MnV2TeO7 (P-1); ML-r2SCAN+U and HSE06; static dielectric constant κ: 11.1
amorphous SiO2/HfO2 stack with an oxide layer whose cations are 50% cerium and 50% protactinium; ML-r2SCAN (remark: a learned potential made the glass; this method failed a lab check; the HfO2 is largely crystalline); gate threshold voltage shift: -0.417 V